| Crystal | Symmetry | Method | Hole mass [m_e] |
|---|---|---|---|
| hafnium carbonate | I-42d, #122 | ML-r2SCAN+rVV10 | 3.4 |
| C29H32N4O4 | I-4, #82 | ML-r2SCAN+rVV10 | 16.0 |
| C4H6SnN3 | I-42d | ML-r2SCAN+rVV10 | 4.4 |
| Sr2LaZn3CrPN8 | R3, #146 | ML-r²SCAN | 1.67 |